A fitted model's guesses for materials that may not exist (not simulated directly):

When a (001) slab of V3Fe11Co22Si12 (space group C2, no. 5) is calculated with ML-r2SCAN, the workfunction is 4.44 eV.
When the (001) surface of MoSrSi (space group C2) is calculated with ML-r2SCAN, the workfunction is 2.58 eV.
We ran ML-r²SCAN+rVV10 on a (0001) slab of Zn2CoTe4 (space group P-3m1, no. 164) and found that its workfunction is 5.48 eV.
When a (110) slab of CaCu3Ge2 (space group C2/m, no. 12) is calculated with ML-r2SCAN, the workfunction is 3.60 eV.
We ran ML-r2SCAN on the (100) surface of AgPdS (space group F-43m) and found that its workfunction is 5.13 eV.
We ran ML-r2SCAN on the (010) surface of Ag2FeF6 (space group C2/m) and found that its workfunction is 6.74 eV.
We ran ML-LDA on the (010) surface of BaCu3 (space group Pmmn) and found that its workfunction is 2.79 eV.
We ran ML-r2SCAN on a (011) slab of Pt12Co5Bi (space group Immm, no. 71) and found that its workfunction is 4.86 eV.
When a (001) slab of Y8SiGeS6 (space group C2/m, no. 12) is calculated with ML-r2SCAN, the workfunction is 2.96 eV.
We ran ML-r2SCAN on a (312) slab of SrAu3Ge (space group I4mm, no. 107) and found that its workfunction is 3.81 eV.
When a (101) slab of Ta3Nb3FeB3Ir (space group P-42m, no. 111) is calculated with ML-r2SCAN, the workfunction is 4.12 eV.
When a (001) slab of Hf4Mg2Mo5Pt12 (space group I4/m, no. 87) is calculated with ML-PBEsol, the workfunction is 4.43 eV.
When a (001) slab of Ni2As3 (space group C2/m, no. 12) is calculated with ML-r2SCAN, the workfunction is 4.92 eV.
We ran ML-r2SCAN on a (10-11) slab of SrNi5 (space group P6/mmm, no. 191) and found that its workfunction is 3.48 eV.
We ran ML-r²SCAN+rVV10 on a (0001) slab of Y7Hg2Te2 (space group P-3c1, no. 165) and found that its workfunction is 3.24 eV.
We ran ML-r²SCAN+rVV10 on a (113) slab of ZrRh6Sn (space group P4/mmm, no. 123) and found that its workfunction is 4.56 eV.